Machine-learning estimates, not calculations

Within ML-predicted HSE06, Ag on Zr's site next to Na on Zr's site in monoclinic ZrO2 is found to have a pair binding energy for a Fermi level at mid-gap of -1.24 eV.
The F_N-S_N complex in wurtzite GaN was studied in ML-estimated HSE06, where its pair binding energy for a Fermi level at mid-gap equals -0.79 eV.
As on O's site next to interstitial K in α-quartz SiO2 [P3221] was studied in estimated HSE06, where its E_B (neutral) equals 5.05 eV.
Within ML-HSE06, a N atom at an interstitial site beside substitutional Te on the O sublattice in monoclinic HfO2 [P21/c] is found to have a binding energy (positive if they attract) (Fermi level at mid-gap) of 0.54 eV.
Within ML-predicted HSE06, gallium in place of one silicon atom next to a nitrogen interstitial in 4H-SiC [P63mc] is found to have an equilibrium binding energy at the valence band's top of 1.15 eV.
Within estimated HSE06, Ca replacing a Zr atom beside Ca replacing a Hf atom in HfZrO4 [Pc] (an ordered alloy) is found to have a pair binding energy for a Fermi level at mid-gap of -0.56 eV.
A Cl_i interstitial beside magnesium in place of one aluminum atom in θ-Al2O3 was studied in ML-estimated HSE06, where its binding energy (positive if they attract) (Mg_Al(0) + Cl_i(+1) → Mg_Al–Cl_i(+1)) equals 1.26 eV.
Within ML-HSE06, Li substituting for Ga with one Cl atom in place of a host O atom as its nearest neighbour in β-Ga2O3 is found to have a binding energy in the neutral charge state of 4.23 eV.
The first-neighbour pair formed by one Ge atom in place of a host In atom and one H atom in an interstitial position in InGaZnO4 [P2/m] (an ordered alloy) was studied in surrogate HSE06, where its binding energy evaluated at the conduction band's bottom equals -0.18 eV.